# Properties predicted by machine learning for possibly hypothetical materials (not first-principles results)

| Compound | Symmetry | Method | Bulk modulus [GPa] |
|---|---|---|---|
| SeS2 | C2 | ML-r²SCAN+rVV10 | 15.5 |
| Ti2GeSe6 | P-31m | ML-r²SCAN+rVV10 | 36.3 |
| Sn8H10TiO4 | C2/m | ML-r²SCAN+rVV10 | 16.3 |
| PbInNi2O6 | R3 | ML-r²SCAN | 169 |
| Sn3Sr9N2 | P-3m1 | ML-r²SCAN | 35.2 |
| Au2Zn3 | Cmcm | ML-r²SCAN+rVV10 | 129 |
| Ti4GeB4C | P63/mmc | ML-r²SCAN | 217 |
| Sc8PTe3 | Pm | ML-r²SCAN | 74 |
| Ba3Sr3In4O12 | P-4 | ML-r²SCAN | 94 |
| NiAl3Pr2La2P4 | Fddd | ML-r²SCAN | 85 |
| Pd5RhGa3 | I4mm | ML-r²SCAN | 176 |
| CoZrB4 | P63/m | ML-r²SCAN | 248 |
| TlPZr2Se6 | R-3 | ML-r²SCAN | 20.6 |
| Er4GeSe3 | Cmmm | ML-r²SCAN+rVV10 | 85 |
| WCs8O11 | P-6 | ML-r²SCAN+U | 23.9 |
| AlAuMn | P63/mmc | ML-r²SCAN | 118 |